ML estimates for known or invented materials (not simulated directly):

Y6Ge2SiSe3 (C2/m, #12) was studied in ML-r2SCAN+rVV10, where its interband ε2 (1.5 eV) equals 12.
Ba3SnGe2Pd6 (P4/mmm, #123) was studied in ML-r²SCAN, where its interband ε2 (1.5 eV) equals 14.
Within ML-r²SCAN, Zn2In3IrOs4 (P6_3/mmc, #194) is found to have an interband ε2 (1.5 eV) of 28.
Within ML-r²SCAN, Sr4Pt3In (Pmm2) is found to have an interband ε2 (1.5 eV) of 14.
LaInGa2 (P4/mmm, #123) was studied in ML-r²SCAN, where its interband ε2 (1.5 eV) equals 40.
Ta2FeCu2Ir3 (P-42m, #111) was studied in ML-r²SCAN, where its interband ε2 (1.5 eV) equals 29.
Within ML-r²SCAN, Fe5In2Sn (I4/mmm, #139) is found to have an interband ε2 (1.5 eV) of 24.
Mg4Al4Ga8Ni3Au4 (Pmmn, #59) was studied in ML-r²SCAN, where its interband ε2 (1.5 eV) equals 22.